Approximate values from a learned model for possibly hypothetical materials (not simulated directly):

When neutral V_O in Y₂RhIrW₂O₁₂ (Pc, #7) (O-rich conditions) is calculated with ML-r2SCAN, the defect formation enthalpy ΔH_f is 3.87 eV.

When O_As in FeAs₄ (C222₁, #20) is calculated with ML-r²SCAN with HSE06 band edges (remark: further charges may be stable), the (0/1-) acceptor level above the valence band is 1.01 eV.

We ran ML-r²SCAN on a learned potential's paths on nitrogen vacancy hopping in Zr₆NbN₈ (Cmmm, #65) (path: the easiest) and found that its migration energy barrier is 2.80 eV.

When Zn₂Cd₆SbAs₁₅ (C2, #5) is calculated with ML-r²SCAN and r²SCAN+rVV10, the ε_inf is 12.8.